Surrogate-model predictions

Nb3Au (100) deposited on Cu2ZnSnS4 (100) / ML-estimated r2SCAN+rVV10 (remark: this method failed a lab check: work of separation) / work of separation: 3.07 J/m^2
Cmcm ZrGe2(010) on C2/m AlNbO4(20-1) / ML-estimated r2SCAN+rVV10 (remark: this method failed a lab check: work of separation) / work of separation: 0.73 J/m^2
Pmc21 AlInN2(100) [wurtzite (11-20)] on Fdd2 Au2O3(010) / ML-estimated r2SCAN+rVV10 / work of separation: 2.94 J/m^2
Pbcn FeAl3Si2(110) on P63/mmc C(0001) / ML-estimated r2SCAN+rVV10 / work of separation: 0.29 J/m^2
Ag2BaS2 (0001) deposited on SrCN2 (01-12) / ML-estimated r2SCAN+rVV10 / work of separation: 0.7 J/m^2
CdTe (110) deposited on Ca3WO6 (10-1) / ML-estimated r2SCAN+rVV10 / work of separation: 0.52 J/m^2
CuAlTe2 (001) deposited on CdSiAs2 (101) / ML-estimated r2SCAN+rVV10 / work of separation: 0.68 J/m^2
HfH2 (101) deposited on Pt (100) / ML-estimated r2SCAN+rVV10 / work of separation: 4.87 J/m^2